Predictions of a model fitted to DFT for possibly hypothetical materials (not first-principles results)

At the ML-r2SCAN level, Mg₄Sc₆B₆MoRh₁₇ (space group P4/mbm) shows a lowest plasmon energy ħω_pl of 13 eV.

At the ML-r2SCAN level, Sc₄RbSb₂As (space group P2/m) shows an incompressibility K of 49 GPa.

According to ML-r2SCAN+U and HSE06, ZnV₂O₄ (space group Cm) has a reflectivity below the band gap of 0.14.

At the ML-r2SCAN and r2SCAN+rVV10 level, La₄MgTe₂SO₄ (space group P-3m1) shows a phonon contribution to the static permittivity of 12.

According to ML-r2SCAN, ZnGa₂Al₂ (space group Ibam) has a resistivity–mean free path product along the worst axis of 16 ×10⁻¹⁶ Ω m².

At the ML-r2SCAN level, PbCu₂HgTeS₃ (space group Cm) shows a magnetic energy difference ΔE = E_other − E_FM (lowest-energy other order) of -5 meV per magnetic atom.

At the ML-r2SCAN+U and HSE06 level, CrTa₂O₅N (space group Pmn2₁) shows a band strength A of the most intense IR absorption of 2801 km/mol.

According to ML-r2SCAN+rVV10, Ba5LaS6 (space group C2/m) has a T_Debye of 267 K.

At the ML-r2SCAN+U shifted to the HSE06 gap level, Ni₃TeO₆ (space group P-42m) shows a birefringence value (Δn) at λ = 589 nm of 0.022.

According to ML-r2SCAN, CaPdZnGa₂ (space group I-4m2) has a hyperbolic bandwidth of 0.00 eV.

At the ML-r2SCAN level, Sc3SN (space group Pm-3m) shows a speed of sound (transverse waves) of 4.5 km s⁻¹.

At the ML-r2SCAN+U level, YMn4K3O12 (space group Im-3) shows a universal anisotropy index (5G_V/G_R + K_V/K_R − 6) of 0.03.